Task: estimate the ML-r2SCAN meta-GGA result for La3Au4Al7 (space group C2/m).
Answer: interconnect figure of merit ρλ 24.5 ×10⁻¹⁶ Ω m²

Q: What does ML-r2SCAN meta-GGA give for RhCa₂As₂ (space group C2/m, No. 12)?
A: The interconnect figure of merit ρλ is 29.1 ×10⁻¹⁶ Ω m².

Q: What does ML-r2SCAN meta-GGA give for Pd₂La₈C (space group C2/m, No. 12)?
A: The interconnect figure of merit ρλ is 29.7 ×10⁻¹⁶ Ω m².

Q: What does ML-r2SCAN meta-GGA give for CuTaGe (space group Amm2, No. 38)?
A: The interconnect figure of merit ρλ is 40.8 ×10⁻¹⁶ Ω m².

Q: What does ML-r2SCAN meta-GGA give for InSc₂₄La₃Ge (space group P4/mmm, No. 123)?
A: The interconnect figure of merit ρλ is 35.7 ×10⁻¹⁶ Ω m².

Task: estimate the ML-r2SCAN meta-GGA result for Mg2Pd2In (space group P-4n2).
Answer: interconnect figure of merit ρλ 13.8 ×10⁻¹⁶ Ω m²

Task: estimate the ML-r2SCAN meta-GGA result for AlPt₆Li (space group Amm2, No. 38).
Answer: interconnect figure of merit ρλ 10.2 ×10⁻¹⁶ Ω m²

Q: What does ML-r2SCAN meta-GGA give for SnCuPdTi (space group F-43m, No. 216)?
A: The interconnect figure of merit ρλ is 14.3 ×10⁻¹⁶ Ω m².

Q: What does ML-r2SCAN meta-GGA give for La2PtNi3 (space group Pmm2)?
A: The interconnect figure of merit ρλ is 19.8 ×10⁻¹⁶ Ω m².

Q: What does ML-r2SCAN meta-GGA give for Ga₈Ta₂Sc₅ (space group P4₁, No. 76)?
A: The interconnect figure of merit ρλ is 32.6 ×10⁻¹⁶ Ω m².

Task: estimate the ML-r2SCAN meta-GGA result for GaPd₆Mg (space group Cmmm, No. 65).
Answer: interconnect figure of merit ρλ 13.1 ×10⁻¹⁶ Ω m²

Task: estimate the ML-r2SCAN meta-GGA result for Ag₁₁GaNb₆Ca₂ (space group P-6m2, No. 187).
Answer: interconnect figure of merit ρλ 20.0 ×10⁻¹⁶ Ω m²

Task: estimate the ML-r2SCAN meta-GGA result for BaCoSi (space group P4/nmm).
Answer: interconnect figure of merit ρλ 26.2 ×10⁻¹⁶ Ω m²

Task: estimate the ML-r2SCAN meta-GGA result for Ni4AgSb (space group F-43m).
Answer: interconnect figure of merit ρλ 10.7 ×10⁻¹⁶ Ω m²

Task: estimate the ML-r2SCAN meta-GGA result for Nd₈Ge₂Bi₂Mo₄P₅ (space group C2/c, No. 15).
Answer: interconnect figure of merit ρλ 53.6 ×10⁻¹⁶ Ω m²

Task: estimate the ML-r2SCAN meta-GGA result for Al₄In₂Ca₃ (space group I-42d, No. 122).
Answer: interconnect figure of merit ρλ 37.8 ×10⁻¹⁶ Ω m²

Task: estimate the ML-r2SCAN meta-GGA result for V2Pt9Ag (space group P4/mmm).
Answer: interconnect figure of merit ρλ 11.4 ×10⁻¹⁶ Ω m²

Q: What does ML-r2SCAN meta-GGA give for SnNi₃Mg₂ (space group Cmmm, No. 65)?
A: The interconnect figure of merit ρλ is 10.1 ×10⁻¹⁶ Ω m².

Task: estimate the ML-r2SCAN meta-GGA result for Pd2Cu2Sb2Au (space group C2/m).
Answer: interconnect figure of merit ρλ 13.6 ×10⁻¹⁶ Ω m²

Task: estimate the ML-r2SCAN meta-GGA result for ScAg₃Zr₃ (space group C2/m, No. 12).
Answer: interconnect figure of merit ρλ 23.2 ×10⁻¹⁶ Ω m²

Q: What does ML-r2SCAN meta-GGA give for ZnMgLi₃ (space group Cmcm, No. 63)?
A: The interconnect figure of merit ρλ is 11.1 ×10⁻¹⁶ Ω m².

Q: What does ML-r2SCAN meta-GGA give for NbCo2Ir6 (space group Fmmm)?
A: The interconnect figure of merit ρλ is 10.7 ×10⁻¹⁶ Ω m².

Task: estimate the ML-r2SCAN meta-GGA result for Ru₂Cu₈Mn₃Ta (space group P2/c, No. 13).
Answer: interconnect figure of merit ρλ 23.4 ×10⁻¹⁶ Ω m²

Task: estimate the ML-r2SCAN meta-GGA result for Ag₂PdLa₈ (space group C2/m, No. 12).
Answer: interconnect figure of merit ρλ 26.5 ×10⁻¹⁶ Ω m²

Q: What does ML-r2SCAN meta-GGA give for AuCo₂Hf₃ (space group P4/mmm, No. 123)?
A: The interconnect figure of merit ρλ is 15.7 ×10⁻¹⁶ Ω m².

Task: estimate the ML-r2SCAN meta-GGA result for Dy6Ga5 (space group C2/m).
Answer: interconnect figure of merit ρλ 35.9 ×10⁻¹⁶ Ω m²

Q: What does ML-r2SCAN meta-GGA give for Ba3Ca (space group Immm)?
A: The interconnect figure of merit ρλ is 58.4 ×10⁻¹⁶ Ω m².

Task: estimate the ML-r2SCAN meta-GGA result for AlPt₁₂Hf₃ (space group P4/mmm, No. 123).
Answer: interconnect figure of merit ρλ 33.9 ×10⁻¹⁶ Ω m²

Task: estimate the ML-r2SCAN meta-GGA result for La6Np2AlSn3 (space group Immm).
Answer: interconnect figure of merit ρλ 42.7 ×10⁻¹⁶ Ω m²

Task: estimate the ML-r2SCAN meta-GGA result for Pt₃Mg₂Ti₃ (space group P6₃/mcm, No. 193).
Answer: interconnect figure of merit ρλ 25.6 ×10⁻¹⁶ Ω m²

Task: estimate the ML-r2SCAN meta-GGA result for PdBa₂N (space group P6₃/mmc, No. 194).
Answer: interconnect figure of merit ρλ 31.9 ×10⁻¹⁶ Ω m²

Q: What does ML-r2SCAN meta-GGA give for V6MnAl (space group Pm-3)?
A: The interconnect figure of merit ρλ is 18.5 ×10⁻¹⁶ Ω m².